Source of all values: a machine-learned model estimating the named method's output, not calculations or measurements. Some random noise has been added.

Method: ML-predicted HSE06; property: binding energy (positive if they attract) (between neutral defects); structure: the chlorine–aluminum complex (Cl_{i}–Al_{i}) in Si-I; value: 0.50 eV.
Turning to Cr on Si's site next to interstitial S in diamond cubic Si (Fd-3m), the ML-predicted HSE06 association energy for neutral pair from neutral constituents (> 0 is attractive) amounts to 1.2 eV.
Evaluating the binding energy (positive if they attract) (between neutral defects) for the vacancy-scandium pair (V(Zn)–Sc(i)) in zinc oxide ZnO with ML-predicted HSE06 gives 7.23 eV.
System: the Fe<sub>i</sub>–Bi<sub>O</sub> pair in MgO (magnesium oxide); functional: ML-predicted HSE06; binding energy (positive if they attract) (between neutral defects): 6.1 eV.
With exchange and correlation described by ML-predicted HSE06, the Eb (positive if bound) for neutral pair from neutral constituents for gold in an interstitial position adjacent to a substitutional selenium dopant (Au_i–Se_Ge) in Ge is about 1.3 eV.
Next is the Na(110)/baddeleyite-structured ZrO2(111) interface after the addition of F at a coverage of 0.50 ML (remark: not checked against measurements), where ML-predicted r²SCAN puts the work of separation after relaxation at 1.04 J/m2.
We consider a single F interstitial at the Si(110) face beneath a layer of GdSi2 (ThSi2 type) (remark: an idealized interface), for which the ML-predicted r²SCAN segregation energy (minimum dopant energy over interface sites minus its energy within the semiconductor) is about -4.0 eV.
What does ML-predicted HSE06 give for the binding energy (positive if they attract) (between neutral defects) of the vacancy–Zr complex (V_O–Zr_Hf) in tetragonal HfSiO4 (I41/amd)? about 0.1 eV.
Within the ML-predicted r2SCAN+rVV10 approximation, the work of separation for a film of Cd(0001) on B-ended Mo2B(001) with 9.8 atoms of H per square nanometre at the interface (remark: this method has passed no lab check, and failed one on pairs that react) takes the value about 1.1 J/m2.
Checked the ML-predicted HSE06 total cluster binding energy for a single Sb2B2V defect in Ge (remark: all defects neutral) and got about 3.4 eV.
Modelling one Sc atom in an interstitial position at the interface that Si(111) forms with Y (remark: an idealized interface) with ML-predicted r²SCAN, one finds that the interfacial segregation energy is about -0.29 eV.
In the ML-predicted r²SCAN description of N occupying one Si site placed at the Pb-on-SiGe(110) interface (remark: an idealized interface), the segregation energy per dopant atom is about -2.05 eV.
Within ML-predicted r²SCAN, the interface segregation energy (lowest-energy interface site minus semiconductor bulk site) for Be on the Si sublattice at the Si(001) face beneath a layer of Ga2O3 (remark: an idealized interface; a learned potential made the glass) comes to -1.4 eV.
ML-predicted r²SCAN bulk-to-interface transfer energy (dopant energy at the best interface site minus that in the semiconductor) for an interstitial Li atom at the plane of contact between HfO1.22N0.52 and SiGe(001) (remark: an idealized interface; a learned potential made the glass): -1.79 eV.
Our ML-predicted r²SCAN estimate of the work of separation after relaxation for the interface between In(101) and ZrSi2(001) containing 10.1 atoms of H per square nanometre (remark: not checked against measurements) is about 0.6 J/m2.
